Machine-learning estimates, not calculations

ML-estimated DFT-HSE06 predicts that a boron-on-nitrogen antisite defect adjacent to a calcium-for-boron substitution in h-boron nitride (P6₃/mmc, no. 194) has a binding energy (positive if they attract) (B_N(+1) + Ca_B(+1) → B_N–Ca_B(+2)) of 3.72 eV.